{"compound": "Cu-Y-Ga compound Cu₃Y₄Ga", "space_group": "C2/m", "method": "ML-DFT (r2SCAN)", "plasma energy ħω_p [eV]": 2.81}